Output of a DFT surrogate for real and hypothetical materials

LiAg₂SbS₄ (Pmn2₁), silver-on-lithium antisite (Ag_Li) / ML-DD-RSH-CAM (remark: further charges may be stable) / (-/0) level relative to the valence band maximum: 2.10 eV
CuInGeSe₄ (I4̄), nitrogen dopant on a selenium site (N_Se) / ML-DD-RSH-CAM (remark: further charges may be stable) / (-/0) level relative to the valence band maximum: 1.42 eV
kesterite Ag₂ZnGeSe₄, antimony dopant on a germanium site (Sb_Ge) / ML-r2SCAN with HSE06 band edges (remark: further charges may be stable) / (-/0) level relative to the valence band maximum: 1.22 eV
ZnIn₂SiP₄ (Pc), native phosphorus interstitial (Pᵢ) / ML-r2SCAN+rVV10 with HSE06 band edges (remark: further charges may be stable) / (-/0) level relative to the valence band maximum: 1.25 eV
Ag₂Ga₂TeS₃ (C2), sulfur vacancy (V_S) / ML-r2SCAN with HSE06 band edges (remark: further charges may be stable) / (-/0) level relative to the valence band maximum: 1.52 eV
Ca₃Mg₅S₈ (R3̄m), calcium vacancy (V_Ca) / ML-DD-RSH-CAM (remark: further charges may be stable) / (-/0) level relative to the valence band maximum: 0.93 eV
In₄Sb₃P (I4̄2m), carbon dopant on a phosphorus site (C_P) / ML-HSE06 (remark: further charges may be stable) / (-/0) level relative to the valence band maximum: 0.01 eV
BiNbO₄ (bismuth niobate) (P2/c), native niobium interstitial (Nbᵢ) / ML-HSE06 (remark: further charges may be stable) / (-/0) level relative to the valence band maximum: 3.12 eV